{"compound": "Mg₂ZnSeS₂", "space_group": "Cmc2₁", "system": "copper substitutional on zinc (Cu_Zn)", "method": "an ML model of the study of a defect (r2SCAN+rVV10, against HSE06's band edges, with one trapped carrier's self-interaction removed)", "remark": "further charges may be stable", "defect's formation energy in mid-gap, under the growth that favours it [eV]": 0.38}
{"compound": "IrAs3", "space_group": "Im-3", "system": "N on As's site, in the growth that favours it most", "method": "ML-r2SCAN with HSE06 band edges", "remark": "further charges may be stable", "formation energy with Fermi level in mid gap [eV]": 3.62}
{"compound": "Nb₂Se₉", "space_group": "P1̄", "system": "oxygen substitutional on selenium (O_Se), growth conditions giving the lowest defect formation energy", "method": "ML-r2SCAN+rVV10 with HSE06 band edges", "remark": "further charges may be stable", "formation energy with Fermi level in mid gap [eV]": 1.95}
{"compound": "CuGaTeSe", "space_group": "Cc", "system": "bismuth substitutional on selenium (Bi_Se), growth conditions giving the lowest defect formation energy", "method": "ML-r2SCAN+rVV10 with HSE06 band edges", "remark": "further charges may be stable", "formation energy with Fermi level in mid gap [eV]": 1.28}
{"compound": "Al₂CS", "space_group": "I4̄2d", "system": "sodium substitutional on aluminum (Na_Al)", "method": "an ML model of the study of a defect (r2SCAN, against HSE06's band edges)", "remark": "further charges may be stable", "defect's formation energy in mid-gap, under the growth that favours it [eV]": 4.47}
{"compound": "Na₆Si₂O₇", "space_group": "P2₁/c", "system": "sodium vacancy (V_Na), growth conditions giving the lowest defect formation energy", "method": "ML-r2SCAN with HSE06 band edges", "remark": "further charges may be stable", "formation energy with Fermi level in mid gap [eV]": 0.10}
{"compound": "Li₃TaO₄", "space_group": "C2/c", "system": "hydrogen substitutional on oxygen (H_O), growth conditions giving the lowest defect formation energy", "method": "ML-r2SCAN with HSE06 band edges", "remark": "further charges may be stable", "formation energy with Fermi level in mid gap [eV]": 0.36}
{"compound": "Sr₅Ga₆O₁₄", "space_group": "P2₁/c", "system": "magnesium substitutional on gallium (Mg_Ga), growth conditions giving the lowest defect formation energy", "method": "ML-r2SCAN with HSE06 band edges", "remark": "further charges may be stable", "formation energy with Fermi level in mid gap [eV]": 0.50}
{"compound": "LuTaO₄", "space_group": "P2/c", "system": "zirconium substitutional on lutetium (Zr_Lu)", "method": "an ML model of the study of a defect (r2SCAN, against HSE06's band edges)", "remark": "further charges may be stable", "defect's formation energy in mid-gap, under the growth that favours it [eV]": -1.26}
{"compound": "GaAlN₂", "space_group": "Pmc2₁", "system": "carbon substitutional on nitrogen (C_N), growth conditions giving the lowest defect formation energy", "method": "ML-r2SCAN with HSE06 band edges", "remark": "further charges may be stable", "formation energy with Fermi level in mid gap [eV]": 2.45}
{"compound": "Cd₄TeSeS₂", "space_group": "I4̄2m", "system": "tin substitutional on cadmium (Sn_Cd), growth conditions giving the lowest defect formation energy", "method": "ML-r2SCAN+rVV10 with HSE06 band edges", "remark": "further charges may be stable", "formation energy with Fermi level in mid gap [eV]": 0.48}
{"compound": "ZnRh₂Se₄", "space_group": "Fd3̄m", "system": "manganese substitutional on zinc (Mn_Zn), growth conditions giving the lowest defect formation energy", "method": "ML-r2SCAN with HSE06 band edges", "remark": "further charges may be stable", "formation energy with Fermi level in mid gap [eV]": -0.01}
{"compound": "Sb2GeS4", "space_group": "Ibam", "system": "interstitial H", "method": "an ML model of the study of a defect (r2SCAN+rVV10, against HSE06's band edges)", "remark": "further charges may be stable", "defect's formation energy in mid-gap, under the growth that favours it [eV]": 0.98}
{"compound": "Rb₄La₃SbS₈", "space_group": "R3̄m", "system": "hafnium substitutional on rubidium (Hf_Rb), growth conditions giving the lowest defect formation energy", "method": "ML-r2SCAN+rVV10 with HSE06 band edges", "remark": "further charges may be stable", "formation energy with Fermi level in mid gap [eV]": 2.03}
{"compound": "Ca₂MgSi₃Sb₂As₄", "space_group": "I4̄2d", "system": "silicon interstitial (Siᵢ), growth conditions giving the lowest defect formation energy", "method": "ML-r2SCAN+rVV10 with HSE06 band edges", "remark": "further charges may be stable", "formation energy with Fermi level in mid gap [eV]": 2.35}
{"compound": "ZnAl₂GeN₄", "space_group": "I4̄2m", "system": "antimony substitutional on germanium (Sb_Ge)", "method": "an ML model of the study of a defect (r2SCAN, against HSE06's band edges)", "remark": "further charges may be stable", "defect's formation energy in mid-gap, under the growth that favours it [eV]": 2.45}
{"compound": "HfO2", "space_group": "Pnma", "system": "Co on Hf's site, in the growth that favours it most", "method": "ML-r2SCAN with HSE06 band edges", "remark": "further charges may be stable", "formation energy with Fermi level in mid gap [eV]": 1.53}
{"compound": "SnAgInTe3", "space_group": "Pbca", "system": "Ag vacancy, in the growth that favours it most", "method": "ML-r2SCAN+rVV10 with HSE06 band edges", "remark": "further charges may be stable", "formation energy with Fermi level in mid gap [eV]": 0.11}
{"compound": "Ca₅CuO₆", "space_group": "C2/m", "system": "holmium substitutional on calcium (Ho_Ca), growth conditions giving the lowest defect formation energy", "method": "ML-r2SCAN with HSE06 band edges", "remark": "further charges may be stable", "formation energy with Fermi level in mid gap [eV]": -0.02}
{"compound": "YNbO₄", "space_group": "P2/c", "system": "interstitial lithium (Liᵢ)", "method": "an ML model of the study of a defect (r2SCAN, against HSE06's band edges)", "remark": "further charges may be stable", "defect's formation energy in mid-gap, under the growth that favours it [eV]": -0.39}
{"compound": "BaPdS₂", "space_group": "Cmcm", "system": "fluorine substitutional on sulfur (F_S), growth conditions giving the lowest defect formation energy", "method": "ML-r2SCAN+rVV10 with HSE06 band edges", "remark": "further charges may be stable", "formation energy with Fermi level in mid gap [eV]": 1.64}
{"compound": "La3BeAlS7", "space_group": "P63", "system": "F on S's site, in the growth that favours it most", "method": "ML-r2SCAN with HSE06 band edges", "remark": "further charges may be stable", "formation energy with Fermi level in mid gap [eV]": 0.21}
{"compound": "Na6H5F", "space_group": "C2/m", "system": "Cr on Na's site, in the growth that favours it most", "method": "ML-r2SCAN with HSE06 band edges", "remark": "further charges may be stable", "formation energy with Fermi level in mid gap [eV]": 1.83}
{"compound": "TiSi₄O₁₀", "space_group": "P1̄", "system": "oxygen interstitial (Oᵢ)", "method": "an ML model of the study of a defect (r2SCAN, against HSE06's band edges)", "remark": "further charges may be stable", "defect's formation energy in mid-gap, under the growth that favours it [eV]": 2.62}